Approximate values from a learned model (not simulated directly)

At the ML-DFT-r2SCAN level, amorphous tantalum titanium lead oxide (Ta0.61Ti0.27Pb0.12O2.185) (remark: a learned potential made the glass) shows a static dielectric constant ε0 of 22.2.
According to ML-DFT-r2SCAN, a-Hf-Y-Zr-O (cation ratio Hf:Y:Zr = 79:13:8) (remark: a learned potential made the glass) has a static dielectric constant ε0 of 19.7.